Estimated by a model fitted to DFT

1. anatase titania, nearest-neighbor Ge<sub>Ti</sub>–Mn<sub>Ti</sub> pair: estimated HSE06 hybrid DFT E<sub>bind</sub> ((Ge<sub>Ti</sub>–Mn<sub>Ti</sub>)<sup>0</sup> formed from Ge<sub>Ti</sub><sup>0</sup> + Mn<sub>Ti</sub><sup>0</sup>, > 0 is attractive) 0.04 eV